crystal & method & ρ$_{mass}$ [g/cm^3] \\
\hline
melt-quenched amorphous Mg$_{0.38}$Si$_{0.25}$Al$_{0.19}$Ti$_{0.18}$O$_{1.525}$ & an ML model of a learned potential & 2.98 \\
melt-quenched amorphous Mg$_{0.65}$Si$_{0.27}$Sr$_{0.08}$O$_{1.27}$ & an ML model of a learned potential & 3.03 \\
melt-quenched amorphous Al$_{0.59}$La$_{0.22}$Si$_{0.14}$Ta$_{0.05}$O$_{1.62}$ & an ML model of a learned potential & 4.06 \\
amorphous Se66Ti26Ta8 oxide & an ML model of a learned potential & 4.09 \\
melt-quenched amorphous Y$_{0.66}$Al$_{0.26}$La$_{0.08}$O$_{1.5}$ & an ML model of a learned potential & 4.70 \\
melt-quenched amorphous As$_{23}$Se$_{11}$Si$_{12}$Te$_{54}$ & an ML model of a learned potential & 4.82 \\
melt-quenched amorphous Al$_{0.49}$Y$_{0.39}$Ta$_{0.12}$O$_{1.62}$ & an ML model of a learned potential & 4.74 \\
melt-quenched amorphous Sr$_{0.48}$Si$_{0.3}$Al$_{0.22}$O$_{1.41}$ & an ML model of a learned potential & 3.60 \\
melt-quenched amorphous Si$_{0.68}$Al$_{0.26}$Sr$_{0.06}$O$_{1.81}$ & an ML model of a learned potential & 2.44 \\
amorphous Sb21As22S57 & an ML model of a learned potential & 3.59 \\
melt-quenched amorphous As$_{9}$Ge$_{18}$Sb$_{6}$Se$_{67}$ & an ML model of a learned potential & 4.18 \\
melt-quenched amorphous Ge$_{31}$S$_{26}$Se$_{38}$Si$_{5}$ & an ML model of a learned potential & 3.53 \\
melt-quenched amorphous AlSiSrO$_{x}$N$_{y}$ (Al:Si:Sr = 47:40:13, O:N = 71:29) & an ML model of a learned potential & 3.07 \\
melt-quenched amorphous Si$_{0.54}$Al$_{0.31}$Y$_{0.15}$O$_{1.77}$ & an ML model of a learned potential & 2.82 \\
melt-quenched amorphous Si$_{0.56}$La$_{0.23}$Al$_{0.21}$O$_{1.78}$ & an ML model of a learned potential & 3.37 \\
melt-quenched amorphous Ge$_{18}$S$_{64}$Si$_{18}$ & an ML model of a learned potential & 2.10 \\
melt-quenched amorphous SiAlO$_{x}$N$_{y}$ (Si:Al = 93:7, O:N = 73:27) & an ML model of a learned potential & 2.52 \\
amorphous Si80Al20 oxide & an ML model of a learned potential & 2.25 \\
melt-quenched amorphous Si$_{0.78}$Ta$_{0.13}$Y$_{0.09}$O$_{2.02}$ & an ML model of a learned potential & 3.07 \\
melt-quenched amorphous Ga$_{5}$Ge$_{32}$S$_{52}$Te$_{11}$ & an ML model of a learned potential & 3.42 \\
melt-quenched amorphous As$_{41}$Se$_{59}$ & an ML model of a learned potential & 4.24 \\
amorphous Sb16Ge21S63 & an ML model of a learned potential & 3.14 \\
amorphous S19Si18Se38Te25 & an ML model of a learned potential & 3.68 \\
amorphous Se39Ta31Al23Sc7 oxynitride with 40% N & an ML model of a learned potential & 5.35 \\